README: all listed values are machine-learned estimates of what the stated method would give and should not be cited as calculations or measurements. Some random noise has been added.

The surrogate DFT-r2SCAN number for the relaxed work of separation of the Ga (010)/TaB (111) (CrB type) boundary decorated with an amount of Mg equivalent to 0.62 ML (remark: not checked against measurements) is 2.5 J m-2.
The surrogate r²SCAN+rVV10 result for the relaxed separation energy per unit area of Al (111) on V-terminated VB2 (0001) (aluminium diboride type) with N impurities at 9.7e14 cm⁻² between them (remark: this method has passed no lab check, and failed one on pairs that react) is 3.03 J m-2.
In the case of the La (111)/TiN (001) (rock salt type) interface with 13.4 atoms/nm² of Zr (remark: not checked against measurements), the relaxed work of separation (cost per unit area of detaching the film, with the impurity on the more favourable face) from surrogate DFT-r2SCAN is 2.2 J m-2.
Question: For SnO2 (101) (rutile type) covered first with 4.6 F atoms per square nanometre and then with Sn (100) (remark: this method failed a lab check: a work of adhesion's change between two substrates), what is the relaxed separation work in surrogate r²SCAN+rVV10? Answer: 1.8 J m-2.
Note on V (110) on Zr-terminated Zr2SnC (0001) (211 MAX type) with 11.2 atoms of Ti per square nanometre trapped beneath the film (remark: this method has passed no lab check, and failed one on pairs that react): relaxed separation work (lower of the values for leaving the impurity on the film or on the substrate) with surrogate r²SCAN+rVV10 is 3.7 J m-2.
Applied to NiAl (110)/TiC (110) (rock salt type) with N at a coverage of 1/3 ML between film and substrate (remark: this method has passed no lab check, and failed one on pairs that react), surrogate r²SCAN+rVV10 gives the relaxed work of separation as 3.3 J m-2.
For reference, the surrogate r²SCAN+rVV10 relaxed work of separation (cost per unit area of detaching the film, with the impurity on the more favourable face) for Ag (001) on SnO2 (101) (rutile type) with 0.85 ML of S between them (remark: this method failed a lab check: a work of adhesion's change between two substrates) is 0.51 J m-2.
The surrogate DFT-r2SCAN result for the work of separation of Pb (111) in contact with Hf-terminated HfB2 (0001) (aluminium diboride type) across an interface containing 3/4 ML of Ti (remark: not checked against measurements) is 2.4 J m-2.
Question: For the Fe (110)/PtCoO2 (11-20) (delafossite type) interface after the addition of 0.38 ML of Si (remark: this method has passed no lab check, and failed one on pairs that react), what is the work of separation after relaxation in surrogate r²SCAN+rVV10? Answer: about 3.4 J m-2.
Applied to the Cr (110)/NiGe (210) (MnP type) junction incorporating B impurities at 1.1e15 cm⁻² (remark: not checked against measurements), surrogate DFT-r2SCAN gives the relaxed separation work (lower of the values for leaving the impurity on the film or on the substrate) as 2.4 J m-2.
Density functional theory with surrogate DFT-r2SCAN puts the work of separation (relaxed separated slabs minus the joined interface, per unit area, with the impurity on its preferred side) for the Li (110)/ZrN (001) (rock salt type) boundary decorated with 12.4 atoms of H per square nanometre (remark: not checked against measurements) at 1.7 J m-2.
Estimated relaxed separation work (lower of the values for leaving the impurity on the film or on the substrate) for Al (001) on Al2O3 (0001) (corundum structure) with 6.1 Al atoms per square nanometre trapped beneath the film (remark: this method failed a lab check: a work of adhesion's change between two substrates) (surrogate r²SCAN+rVV10): about 1.2 J m-2.
Our surrogate DFT-r2SCAN estimate of the work of separation (relaxed separated slabs minus the joined interface, per unit area, with the impurity on its preferred side) for the NiAl (110)-on-VSi-terminated V3Si (001) (A15 type) interface carrying 9.9e14 atoms/cm² of F (remark: not checked against measurements) is 0.4 J m-2.
Surrogate DFT-r2SCAN | an overlayer of TiN (001) on B-terminated MgB2 (0001) (aluminium diboride type) with 0.41 ML of F at the buried interface (remark: not checked against measurements) | interfacial work of separation | 0.9 J m-2
Turning to W (110) on MgO (110) (rock salt type) with 0.91 ML of H trapped beneath the film (remark: not checked against measurements), the surrogate DFT-r2SCAN interfacial work of separation (both surfaces relaxed, impurity retained by the one that binds it more strongly) amounts to 0.75 J m-2.
For Pt (001) on WO3 (010) (monoclinic tungsten trioxide type) with F at 0.38 monolayer coverage where the two meet (remark: not checked against measurements), the work of separation (relaxed, with the impurity staying on whichever surface gives the lower energy) at the surrogate DFT-r2SCAN level of theory is 0.9 J m-2.
